These calculated values have been blurred a little, so none is exact

α-Al2O3 (R-3c), C(Al)-Ca(Al) pair; approximate HSE06 (remark: the host may rearrange around C_Al–Ca_Al(+2)); transition level above valence band (+2/+1) 0.89 eV
HfO2 (hafnium oxide) (Pca21), La(Hf)-Sc(Hf) pair; approximate HSE06 (remark: the host may rearrange around La_Hf–Sc_Hf(0)); transition level above valence band (0/-2) 1.13 eV